Surrogate-model predictions

Compound & Theory & Interfacial work of separation [J/m²] \\
\hline
Fd-3m Lu2Sn2O7(110) on F-43m CdSe(110) & estimated r2SCAN+rVV10 & 0.65 \\
CaAl$_4$O$_7$(100) (C2/c)/SrGeTeO$_6$(11-20) (P312) & estimated r2SCAN+rVV10 & 1.74 \\